Estimates from a network trained on simulations for known or invented materials (not simulated directly)

With ML-r2SCAN, we obtain for cubic YMgRh2 (Fm-3m) a shear modulus of 49 GPa.
With ML-r2SCAN+U, we obtain for monoclinic HfTiVO6 (Cm) a shear modulus of 73 GPa.
Calculations on orthorhombic C13H11ClAuO3 (Cmc2_1) with ML-r2SCAN+rVV10 yield a shear modulus of 4.9 GPa.
Calculations on monoclinic Ni2Pt (C2/c) with ML-r2SCAN yield a shear modulus of 87 GPa.